Estimated by a model fitted to DFT

surrogate HSE06 gives nitrogen incorporated on the oxygen sublattice neighboring tin incorporated on the gallium sublattice in beta-Ga<sub>2</sub>O<sub>3</sub> in C2/m, monoclinic a binding energy of the complex (Fermi level at the host's own trapped hole's level, > 0 is attractive) of -2.04 eV.

surrogate HSE06 predicts that iodine incorporated on the oxygen sublattice neighboring lanthanum incorporated on the hafnium sublattice in orthorhombic HfO<sub>2</sub> in Pca2<sub>1</sub>, orthorhombic has a binding energy of the complex ((I<sub>O</sub>–La<sub>Hf</sub>)′′ from I<sub>O</sub>′ + La<sub>Hf</sub>′, > 0 is attractive) of 0.53 eV.